Approximate values from a learned model for possibly hypothetical materials (not simulated directly).

When the (110) surface of V3NiAu (I4mm) is calculated with ML-r2SCAN, the work function is 4.5 eV.
We ran ML-r2SCAN on the (110) surface of YAgZrSe4 (P4122) and found that its ionization potential is 5.6 eV.
When the interface of In$_{0.5625}$Ga$_{0.4375}$As with AlP$_{0.4375}$Sb$_{0.5625}$, coherently strained to (001)-oriented In$_{0.375}$Al$_{0.625}$As is calculated with ML-HSE06 with spin–orbit coupling (remark: this method failed a lab check), the electron barrier from the first layer into the second is 0.7 eV.
When tetragonal BaSrTi$_2$O$_6$ (110) [perovskite (100)] covered by cubic Pt (100) is calculated with ML-r2SCAN+rVV10 with HSE06 band edges (remark: this method failed a lab check), the electron barrier is 0.6 eV.
We ran ML-r2SCAN+rVV10 on amorphous Hf61Si27Ti12 oxide (remark: a learned potential made the glass) and found that its formation energy is -3.5 eV/atom.
When Sn$_2$RhYb (#160) is calculated with ML-r2SCAN, the estimated band gap is 0.0 eV.
When MgS0.5625Se0.4375/Zn0.875Mg0.125Se0.625Te0.375 on GaAs(001) is calculated with ML-HSE06 with spin–orbit coupling (remark: this method failed a lab check), the electron barrier from the first layer into the second is -0.2 eV.
When vanadium dissolved at low concentration in fcc germanium is calculated with ML-r2SCAN, the heat of solution from its element is 0.6 eV.